Source of all values: a machine-learned model estimating the named method's output, not calculations or measurements. Some random noise has been added.

Going by ML-estimated r2SCAN, the relaxed separation energy per unit area for Ca (001) in contact with β-gallia-structured Ga₂O₃ (100) across an interface containing B at 2.00 monolayer coverage (remark: not checked against measurements) should be 0.77 J m-2.
Note that the ML-estimated r2SCAN relaxed separation energy per unit area for Os (0001) in contact with ZnO (101̄0) across an interface containing 1.2e15 O atoms per square centimetre (remark: not checked against measurements) is about 0.35 J m-2.
If ML-estimated r2SCAN+rVV10 is used for a film of Bi (0001) on LaScO₃ (010) with an amount of Cl equivalent to 1.43 ML at the interface (remark: this method failed a lab check: a work of adhesion's change between two substrates), the resulting impurity-modified work of separation is 1.7 J m-2.
The short answer is that the ML-estimated r2SCAN+rVV10 relaxed separation energy per unit area for MgF₂ (101) coated with Pt₃Sn (111), with 8.9 atoms of Cl per square nanometre at the boundary (remark: this method failed a lab check: a work of adhesion's change between two substrates) is 0.2 J m-2.
The ML-estimated r2SCAN+rVV10 value of the relaxed adhesion energy (work per area to split the interface, minimized over which surface keeps the impurity) for Ru (0001) on SrF₂ (110) with 7.5 Si atoms per square nanometre trapped beneath the film (remark: this method failed a lab check: a work of adhesion's change between two substrates) is 0.55 J m-2.
We consider Pd (001) on β-silicon nitride-structured Si₃N₄ (0001) with C at 9.3 atoms per nm² trapped beneath the film (remark: not checked against measurements), for which the ML-estimated r2SCAN relaxed interfacial work of separation is about 1.39 J m-2.
